| crystal | symmetry | functional | unscreened plasma frequency [eV] |
|---|---|---|---|
| Sm4Ni3Ga16 | P-62m | ML-r2SCAN | 3.1 |
| Ca3Sr4Sn2 | C2/m | ML-r2SCAN | 1.4 |
| Zr2CoGe2 | P4/mbm | ML-r2SCAN | 2.0 |
| Ac2Al3Ge4 | Cmce | ML-r2SCAN | 3.3 |
| TiMo2NbB4 | Cmmm | ML-r2SCAN | 4.8 |
| IrCuZnGa | Pmmm | ML-r2SCAN | 6.4 |
| Mg5Pt6Zn | Cmmm | ML-r2SCAN | 6.7 |
| Y6PtSi2Se3 | C2/m | ML-r²SCAN+rVV10 | 2.1 |
| Hf4ZrTi7Ir4 | I212121 | ML-r2SCAN | 2.3 |
| Cr3S4 | C2/m | ML-r2SCAN | 1.5 |
| Ag2Au9In | P4/mmm | ML-r2SCAN | 7.5 |
| La2LuSe3 | P-3m1 | ML-r2SCAN | 5.0 |
| TbTiCd | P63mc | ML-r2SCAN | 1.8 |
| Ba7Zr8Zn3Ag14Pd7 | Cm | ML-r2SCAN | 2.0 |
| Ta5Co24 | I-43m | ML-r2SCAN | 2.4 |
| SrCa6Mg2Np9 | Pmma | ML-r2SCAN | 1.5 |
| Co2ZrGa | Fm-3m | ML-r2SCAN | 3.9 |
| Ca3Ni2Si2 | Pbcm | ML-r2SCAN | 1.9 |
| BaRhPb | C2/m | ML-r²SCAN+rVV10 | 2.7 |
| AcMg2CuAu4 | R-3m | ML-r2SCAN | 4.9 |
| GeIrO4 | P21/c | ML-r2SCAN | 1.1 |
| SrNiPdGe2 | I-4m2 | ML-r2SCAN | 5.1 |
| LaPd2Ga2 | P4/nmm | ML-r2SCAN | 4.4 |
| Cr3Cu5Ge13 | R-3m | ML-r2SCAN | 2.6 |